ML-r²SCAN+rVV10 gives C14H10Br4O6Zn (space group P-1) a bulk modulus B of 16.5 GPa.

ML-r2SCAN meta-GGA gives K2CdF4 (space group Cc) a bulk modulus B of 41.5 GPa.

ML-r²SCAN+rVV10 predicts that H19C27Br3N4 (space group Pca21) has a bulk modulus B of 11.9 GPa.

ML-r²SCAN+U+rVV10 predicts that MgZnPt6O14 (space group P-1) has a bulk modulus B of 146 GPa.